All results below come from a machine-learned surrogate that estimates what the named method would give; none is a calculation or measurement. Some random noise has been added.

Method: ML-predicted HSE06 hybrid DFT; property: pairing energy (isolated defects minus complex) for neutral defects; structure: the Ag$_{Y}$-Zn$_{i}$ complex in cubic yttrium oxide; value: about 6.5 eV.
The binding energy of the complex (positive = bound) for neutral defects obtained with ML-predicted HSE06 hybrid DFT for a defect pair of Ge-site Cu and an Ag interstitial defect in zinc-blende Si0.5Ge0.5 (F-43m, ordered alloy) is 1.7 eV.
The predicted relaxed interfacial work of separation for an interface holding 8.0 atoms/nm² of fluorine between tungsten (110) and Sr-terminated SrVO3 (001) (remark: this method has passed no lab check, and failed one on pairs that react), using ML-predicted r2SCAN+rVV10, is 1.56 J m⁻².
When the interface between tungsten (110) and B-terminated hafnium diboride (0001) containing 1.2e15 atoms/cm² of boron (remark: not checked against measurements) is treated with ML-predicted r2SCAN meta-GGA, the relaxed work of separation (cost per unit area of detaching the film, with the impurity on the more favourable face) is about 3.2 J m⁻².
Note on indium on germanium (111) with one boron atom in place of a host Ge atom at the interface (remark: an idealized interface): segregation energy (energy change on moving the dopant from inside the semiconductor to its most stable interface site) with ML-predicted r2SCAN meta-GGA is 0.3 eV.
This section concerns the SeAlV complex in diamond cubic silicon (remark: all defects neutral), whose total vacancy-dopant binding energy in ML-predicted HSE06 hybrid DFT is 3.98 eV.
For N on O's site next to interstitial Ta in cubic Y2O3 (Ia-3), the ML-predicted HSE06 hybrid DFT E_bind for neutral defects (isolated defects minus complex) is 5.0 eV.
Evaluating the association energy (neutral defects, positive = bound) for Br on Sb's site next to Cl on Sb's site in zinc-blende GaSb (F-43m) with ML-predicted HSE06 hybrid DFT gives 0.5 eV.
ML-predicted r2SCAN meta-GGA | the interface between gold (001) and B-terminated niobium diboride (0001) containing oxygen at a coverage of 1.00 ML (remark: not checked against measurements) | relaxed work of separation (cost per unit area of detaching the film, with the impurity on the more favourable face) | 0.00 J m⁻²
The ML-predicted r2SCAN meta-GGA segregation energy (final minus initial energy as the dopant leaves the semiconductor interior for the best interface site) for indium on a host lattice site placed at the platinum digermanide (CaCl2 type)-on-germanium (100) interface (remark: an idealized interface) is -1.5 eV.
The complex binding energy for neutral defects (energy cost of separating the pair) obtained with ML-predicted HSE06 hybrid DFT for Bi on Ca's site next to interstitial vanadium in CaF2 (Fm-3m) is 0.1 eV.
The complex binding energy (positive means attraction) for neutral defects for a defect pair of the oxygen interstitial and the scandium interstitial (O(i)–Sc(i)) in zinc-blende SiGe (chemically ordered alloy), according to ML-predicted HSE06 hybrid DFT, is about 1.08 eV.
Within the ML-predicted HSE06 hybrid DFT approximation, the binding energy (positive if they attract) (between neutral defects) for the (Cu_Ge–B_i) defect complex in zinc-blende SiGe (alloy with ordered site occupancy) takes the value about 3.44 eV.
ML-predicted r2SCAN meta-GGA puts the interfacial dopant segregation energy for a single sodium interstitial at the boundary between SiGe (100) and a film of lutetium (remark: an idealized interface) at about -0.71 eV.
With ML-predicted r2SCAN meta-GGA, the best-site segregation energy (interface minus semiconductor interior) for the scandium monogermanide (CrB type)/SiGe (100) heterointerface hosting substitutional zinc on the Si site (remark: an idealized interface) is -1.9 eV.
For antimony on the Mo sublattice in the first coordination shell of an adsorbed carbon atom in 1L molybdenum disulfide (remark: all defects neutral), ML-predicted HSE06 hybrid DFT gives the defect-pair binding energy as about 1.5 eV.
